C2/c Cu6Sn5(001) on Fddd Sc2Te3(001) / ML-r2SCAN+rVV10 with HSE06 band edges (remark: this method failed a lab check) / electron barrier: 0.2 eV
Si₀.₇Mg₀.₃O₁.₇ on 1L-WS₂ / ML-r2SCAN with hybrid band edges (remark: a learned potential made the glass; this method failed a lab check) / electron barrier: 2.5 eV
CaMoO₄(001)/K(110) interface / ML-r2SCAN+rVV10 with HSE06 band edges / electron barrier: 0.2 eV
SrCu2Sb2Se6 [P-1] / ML-r2SCAN+rVV10 / mean electron mass: 0.6 m_e
baddeleyite-type ZrO₂(001)/Sb(0001) interface / ML-r2SCAN+rVV10 (remark: this method failed a lab check) / work of separation: 0.4 J/m²
amorphous SiO₂/HfO₂ stack with an oxide layer whose cations are 50% aluminum and 50% gadolinium / ML-r2SCAN (remark: a learned potential made the glass; this method failed a lab check; the HfO2 is largely crystalline) / threshold shift: -0.21 V
Fe4Ge3Te5 [P21], (001) surface / an ML model of the study of adsorption in HSE06 (starting from r2SCAN's structures) / adsorption energy of S by HSE06: -0.1 eV
tetragonal Cd₂OTe [#122] / ML-r2SCAN / mean electron mass: 0.08 m_e
Mg9VSe3S7 [Cm], interstitial Mg, in the growth that favours it most / ML-r2SCAN+rVV10 with HSE06 band edges (remark: further charges may be stable) / formation energy with Fermi level in mid gap: 2.2 eV
CsRb2Ba2SrNb3S12 [P-1] / ML-r2SCAN+rVV10 / hole mass: 4 m_e
orthorhombic Tl₂AuLa [#63] / ML-r2SCAN+rVV10 / plasma frequency: 3.6 eV
Y4As2Te3 [P-3m1], neutral Te vacancy, Te-rich / ML-r2SCAN+rVV10 / defect formation energy: 2.9 eV
orthorhombic MoNb(111) surface [#65] / ML-r2SCAN+rVV10 / surface energy: 3.1 J/m2
amorphous Ge50S27Se23 / ML-r2SCAN+rVV10 (remark: a learned potential made the glass) / density: 4.2 g/cm³
tetragonal Be₃P₂ [#113] / ML-r2SCAN and r2SCAN+rVV10 / static permittivity: 15
amorphous SiO₂/HfO₂ stack with an oxide layer whose cations are 75% germanium and 25% gallium / ML-r2SCAN (remark: a learned potential made the glass; this method failed a lab check; the HfO2 is largely crystalline) / threshold shift: -0.01 V
CoGdCuSe3 [P1] / ML-r2SCAN+rVV10 and PBEsol / static permittivity: 21
Rh, dilute Ge dopant / ML-r2SCAN / heat of solution from its element: -0.8 eV
AlAs₁₋ₓSbₓ (x = 0.5625)/AlAs₁₋ₓSbₓ (x = 0.75) heterostructure grown on InP(001) / ML-HSE06+SOC (remark: this method failed a lab check) / hole barrier from the first layer into the second: -0.2 eV
orthorhombic NbRhSr₄O₈(021) surface [#65], from the bulk band edges / ML-HSE06 / ionization energy: 4.1 eV
YAlO₃(001)/Fe(110) interface / ML-r2SCAN+rVV10 with HSE06 band edges / electron barrier: 3.2 eV
film of Pd₃W on SiO₂ / ML-r2SCAN (remark: a learned potential made the glass; this method failed a lab check) / effective work function: 4.5 eV
trigonal TaTi₂Si₂C₂(0001) surface [#164] / ML-r2SCAN / surface energy: 1.3 J/m2
trigonal Ti₂N₂S [#164], O replacing N / ML-r2SCAN with HSE06 band edges (remark: further charges may be stable) / transition level above valence band (+1/0): 0.8 eV